formula, symmetry, system, theory, remark, (1+/0) thermodynamic transition level above the valence band edge [eV]
Sr2SeF2, "I4/mmm, no. 139", Sr self-interstitial (Sr_i), ML-DD-RSH-CAM, further charges may be stable, 4.42
NaZnAlN2, P21/c, interstitial H, ML-DD-RSH-CAM, further charges may be stable, 3.22
RbSbH2Cl8, "P-1, no. 2", H self-interstitial (H_i), ML-DFT-HSE06, further charges may be stable, 2.24
SrCdO2, "R-3m, no. 166", interstitial H atom (H_i), ML-DFT-HSE06, further charges may be stable, 3.08
Sr3Ca3Sn2S2, "Pm-3m, no. 221", Sn vacancy (V_Sn), ML-DD-RSH-CAM, further charges may be stable, 0.48
ordered InAs0.75P0.25, "Pmm2, no. 25", O on the P site (O_P), ML-DD-RSH-CAM, further charges may be stable, 0.66
Hf2N2S, "Immm, no. 71", C on the N site (C_N), ML-r²SCAN with HSE06 band edges, further charges may be stable, 0.52
Ca2Si, Pnma, Nd on Ca's site, ML-DFT-HSE06, further charges may be stable; 4f levels left out, 0.69
InSbN2, "Pmc21, no. 26", antisite N on the Sb sublattice (N_Sb), ML-DFT-HSE06, further charges may be stable, 0.36
C19H13BrO, "P-1, no. 2", C vacancy (V_C), ML-r²SCAN with HSE06 band edges, further charges may be stable, 0.03
Zr2SeO3, "C2/m, no. 12", Nb on the Zr site (Nb_Zr), ML-DFT-HSE06, further charges may be stable, 1.56
GeSe, "Pnma, no. 62", Co on the Ge site (Co_Ge), ML-DFT-HSE06, further charges may be stable, 0.01